At the ML-r2SCAN+U shifted to the HSE06 gap level, ZnVO3 [P4/mbm, #127] shows a real part of the refractive index at 589 nm with the electric field perpendicular to c of 2.13.